Task: estimate the ML-HSE06 hybrid DFT result for triclinic Ga$_6$AuSb$_7$Te$_8$Cl$_{24}$ (space group P$\bar{1}$, no. 2).
Answer: predicted band gap 1.6 eV

Q: What does ML-r2SCAN meta-GGA give for tetragonal calcium aluminum cobalt oxide CaAlCoO$_4$ (space group I422, no. 97)?
A: The static dielectric constant is 10.